Machine-learning estimates, not calculations

compound  system  functional  migration barrier [eV]
ZrSiO4  Cl_O–V_O complex [+1], zircon-type  ML-predicted r2SCAN  4.07